Estimated by a model fitted to DFT

Task: estimate the ML-estimated r2SCAN+rVV10 result for bcc Ra(110) on top of tetragonal Pd4S(100).
Answer: work of separation (WoS) 2.49 J/m2

Task: estimate the ML-estimated r2SCAN+rVV10 result for hexagonal Tb(10-10) on top of cubic SrPd2(100).
Answer: work of separation (WoS) 2.9 J/m2

Q: What does ML-estimated r2SCAN+rVV10 give for P42/mnm IrO2(101) on I-42d AgGaSe2(101) (remark: this method failed a lab check: work of separation)?
A: The work of separation (WoS) is 1.43 J/m2.

Q: What does ML-estimated r2SCAN+rVV10 give for cubic Fe4N(100) on top of α-MoGe2(001)?
A: The work of separation (WoS) is 3.94 J/m2.

Task: estimate the ML-estimated r2SCAN+rVV10 result for pyrite-type PdSb2(111) on top of TiSi2(111) (Fddd).
Answer: work of separation (WoS) 2.19 J/m2

Q: What does ML-estimated r2SCAN+rVV10 give for pyrite-type RuTe2(110) on top of cubic CdTe(110)?
A: The work of separation (WoS) is 0.8 J/m2.

Task: estimate the ML-estimated r2SCAN+rVV10 result for hexagonal HfB2(10-11) on top of rhombohedral KErTe2(10-14) (remark: this method failed a lab check: work of separation).
Answer: work of separation (WoS) 1.17 J/m2

Task: estimate the ML-estimated r2SCAN+rVV10 result for Im-3m Nb(110) on P-31m SrSb2O6(10-12) (remark: this method failed a lab check: work of separation).
Answer: work of separation (WoS) 3.44 J/m2

Q: What does ML-estimated r2SCAN+rVV10 give for hexagonal Ti(0001) on top of monoclinic Pt3Si(10-1)?
A: The work of separation (WoS) is 5.1 J/m2.

Q: What does ML-estimated r2SCAN+rVV10 give for perovskite CaSnO3(001) on top of cubic ErNiSb(110)?
A: The work of separation (WoS) is 1.97 J/m2.

Q: What does ML-estimated r2SCAN+rVV10 give for P63/mmc Pt2Si3(0001) on Fm-3m ZrN(100)?
A: The work of separation (WoS) is 2.37 J/m2.

Task: estimate the ML-estimated r2SCAN+rVV10 result for P-6m2 WC(11-20) on Cmcm BaPdS2(010) (remark: this method failed a lab check: work of separation).
Answer: work of separation (WoS) 1.38 J/m2

Q: What does ML-estimated r2SCAN+rVV10 give for cubic YZn(100) on top of B2 TbMg(100)?
A: The work of separation (WoS) is 2.44 J/m2.

Task: estimate the ML-estimated r2SCAN+rVV10 result for cubic K2Se(110) on top of cubic GaAs(100).
Answer: work of separation (WoS) 0.64 J/m2

Q: What does ML-estimated r2SCAN+rVV10 give for cubic Cu3Au(111) on top of rhombohedral MnTiO3(0001) (remark: this method failed a lab check: work of separation)?
A: The work of separation (WoS) is 1.15 J/m2.

Q: What does ML-estimated r2SCAN+rVV10 give for monoclinic HfS3(001) on top of rock-salt TbN(100)?
A: The work of separation (WoS) is 0.86 J/m2.